Neural-network predictions for possibly hypothetical materials (not calculations)

1. Cu$_{2}$HgAs$_{2}$S$_{5}$ (Cm, no. 8), neutral vacancy on the Cu sublattice, Cu-rich conditions: ML-r2SCAN meta-GGA ΔE$_{f}$ 0.50 eV
2. BaSi$_{2}$Au$_{2}$S$_{6}$ (P4$_{2}$/nmc, no. 137), neutral vacancy on the S sublattice, S-rich conditions: ML-r2SCAN+rVV10 ΔE$_{f}$ 2.09 eV
3. La2TeO6 (P21/c), neutral Te vacancy, Te-rich: ML-r2SCAN meta-GGA ΔE$_{f}$ 10.35 eV
4. BaIrSi$_{3}$ (I4mm, no. 107), neutral vacancy on the Ba sublattice, Ba-rich conditions: ML-r2SCAN meta-GGA ΔE$_{f}$ 3.71 eV
5. HgTa$_{2}$PS$_{2}$ (P$\bar{6}$m2, no. 187), neutral vacancy on the Ta sublattice, Ta-rich conditions: ML-r2SCAN meta-GGA ΔE$_{f}$ 3.91 eV
6. RhIrPt (Cmcm), neutral Rh vacancy, Rh-rich: ML-r2SCAN meta-GGA ΔE$_{f}$ 1.41 eV
7. Pm$_{2}$Fe$_{3}$OsGe$_{4}$ (P$\bar{4}$m2, no. 115), neutral vacancy on the Fe sublattice, Fe-rich conditions: ML-r2SCAN meta-GGA ΔE$_{f}$ 0.47 eV
8. LiScTi$_{2}$O$_{6}$ (Pmc2$_{1}$, no. 26), neutral vacancy on the Sc sublattice, Sc-rich conditions: ML-r2SCAN+U ΔE$_{f}$ 13.21 eV
9. ScBe$_{9}$Si$_{3}$ (I4/mcm, no. 140), neutral vacancy on the Sc sublattice, Sc-rich conditions: ML-r2SCAN meta-GGA ΔE$_{f}$ 3.11 eV
10. Ni$_{6}$C$_{13}$O$_{12}$S$_{2}$ (Cc, no. 9), neutral vacancy on the O sublattice, O-rich conditions: ML-r2SCAN+rVV10 ΔE$_{f}$ 4.61 eV
11. Th$_{2}$C (Pnma, no. 62), neutral vacancy on the Th sublattice, Th-rich conditions: ML-r2SCAN meta-GGA ΔE$_{f}$ 2.47 eV
12. Mn7Ga10Si (Pnnm), neutral Ga vacancy, Ga-rich: ML-r2SCAN meta-GGA ΔE$_{f}$ 1.13 eV
13. BaSrF$_{4}$ (Cmc2$_{1}$, no. 36), neutral vacancy on the Sr sublattice, Sr-rich conditions: ML-r2SCAN meta-GGA ΔE$_{f}$ 13.73 eV
14. C$_{7}$H$_{6}$HgI$_{2}$N$_{2}$ (P2$_{1}$/c, no. 14), neutral vacancy on the N sublattice, N-rich conditions: ML-r2SCAN meta-GGA ΔE$_{f}$ 2.14 eV
15. ScPtAs (P2$_{1}$3, no. 198), neutral vacancy on the As sublattice, As-rich conditions: ML-r2SCAN+rVV10 ΔE$_{f}$ 3.30 eV
16. Hf$_{3}$GeO$_{8}$ (I$\bar{4}$2m, no. 121), neutral vacancy on the O sublattice, O-rich conditions: ML-r2SCAN meta-GGA ΔE$_{f}$ 4.45 eV
17. Mg$_{12}$Ti$_{3}$CO$_{13}$N (P3m1, no. 156), neutral vacancy on the O sublattice, O-rich conditions: ML-r2SCAN meta-GGA ΔE$_{f}$ 6.44 eV
18. SiNi (P6$_{3}$/mmc, no. 194), neutral vacancy on the Ni sublattice, Ni-rich conditions: ML-DFT (PBEsol) ΔE$_{f}$ 1.92 eV
19. Ti$_{8}$In$_{13}$Ga$_{7}$ (R3m, no. 160), neutral vacancy on the Ti sublattice, Ti-rich conditions: ML-r2SCAN meta-GGA ΔE$_{f}$ 0.80 eV
20. Ta$_{5}$AuS (F$\bar{4}$3m, no. 216), neutral vacancy on the Au sublattice, Au-rich conditions: ML-r2SCAN meta-GGA ΔE$_{f}$ 2.75 eV
21. Ti$_{2}$Ta$_{2}$SiO$_{3}$ (P6$_{3}$/mmc, no. 194), neutral vacancy on the Si sublattice, Si-rich conditions: ML-r2SCAN meta-GGA ΔE$_{f}$ 1.62 eV
22. Sc$_{4}$V$_{3}$SiN$_{3}$ (P$\bar{3}$, no. 147), neutral vacancy on the N sublattice, N-rich conditions: ML-r2SCAN meta-GGA ΔE$_{f}$ 4.50 eV
23. NaSb (P2$_{1}$2$_{1}$2$_{1}$, no. 19), neutral vacancy on the Sb sublattice, Sb-rich conditions: ML-r2SCAN meta-GGA ΔE$_{f}$ 1.23 eV
24. Ta$_{4}$In$_{3}$GaFe$_{3}$Ni (P4/nmm, no. 129), neutral vacancy on the Ta sublattice, Ta-rich conditions: ML-r2SCAN meta-GGA ΔE$_{f}$ 1.94 eV
25. CsNa$_{13}$Ra$_{7}$Ba$_{14}$Hg$_{7}$As$_{14}$S$_{14}$ (P3, no. 143), neutral vacancy on the S sublattice, S-rich conditions: ML-r2SCAN meta-GGA ΔE$_{f}$ 4.85 eV
26. Ge$_{2}$SeS (P3m1, no. 156), neutral vacancy on the S sublattice, S-rich conditions: ML-r2SCAN+rVV10 ΔE$_{f}$ 2.31 eV
27. Zn$_{4}$TiO$_{5}$ (P6$_{3}$/mmc, no. 194), neutral vacancy on the O sublattice, O-rich conditions: ML-r2SCAN meta-GGA ΔE$_{f}$ 4.26 eV
28. Sr$_{2}$Ga$_{2}$O$_{5}$ (Pbca, no. 61), neutral vacancy on the Ga sublattice, Ga-rich conditions: ML-r2SCAN meta-GGA ΔE$_{f}$ 7.79 eV
29. NaCu$_{2}$Ta$_{4}$O$_{12}$ (Pmmn, no. 59), neutral vacancy on the O sublattice, O-rich conditions: ML-r2SCAN meta-GGA ΔE$_{f}$ 3.96 eV
30. LiAlGeS$_{4}$ (I$\bar{4}$, no. 82), neutral vacancy on the S sublattice, S-rich conditions: ML-r2SCAN meta-GGA ΔE$_{f}$ 2.31 eV
31. Th$_{2}$PuO$_{6}$ (P$\bar{3}$m1, no. 164), neutral vacancy on the Th sublattice, Th-rich conditions: ML-r2SCAN meta-GGA ΔE$_{f}$ 13.71 eV
32. Ca3La9Mg4Al8 (P4/mmm), neutral La vacancy, La-rich: ML-r2SCAN meta-GGA ΔE$_{f}$ 1.56 eV